Predictions of a model fitted to DFT for known or invented materials

With ML-DFT-r2SCAN, we obtain for the Ti3As2 (100) surface [Pnma] a work function of 3.9 eV. Calculations on Bi and In on each other's sites in BaLaIn6Bi4 [Cmcm] (charge: 0) with ML-r2SCAN+rVV10 yield a formation energy of a pair of neighbouring anti-site defects of 0.2 eV. With ML-DD-r2SCANH with spin-orbit coupling, we obtain for cadmium(II) chloride (CdCl2) [P-3m1] an estimated bandgap energy of 6.6 eV. Calculations on the Mg4Ge (103) surface [P4/nmm] with an ML model of the study of adsorption in HSE06+D4 (starting from r2SCAN's structures) yield an adsorption energy of oxygen from HSE06 with the D4 dispersion correction of -2.2 eV.